crystal & functional & remark & work of separation W$_{sep}$ [J m-2] \\
\hline
Pmmn Ag3Sn(100) on F-43m InP(111)B & ML-r2SCAN+rVV10 & this method failed a lab check & 1.3 \\